Crystal & Symmetry & Method & Width of hyperbolic range [eV] \\
\hline
intermetallic La$_2$Ag$_2$Zn$_3$ & No. 12 & ML-r2SCAN & 0.000 \\
rhenium iron boride (Re$_2$FeB$_6$) & No. 194 & ML-r2SCAN & 0.000 \\
intermetallic Hf$_3$Ir$_4$Al & No. 51 & ML-r2SCAN & 0.000 \\
intermetallic SrMo$_2$Sn$_2$ & No. 139 & ML-r2SCAN & 0.002 \\
intermetallic ScZr$_2$Ru$_3$ & No. 123 & ML-r2SCAN & 0.000 \\
chromium zinc nitride (CrZn$_5$N$_4$) & No. 12 & ML-r2SCAN & 0.429 \\
Y18Zn17Ga24Pt6 & P2/m & ML-r2SCAN & 0.000 \\
Y2FeAg3RhAu & C2 & ML-r2SCAN & 0.000 \\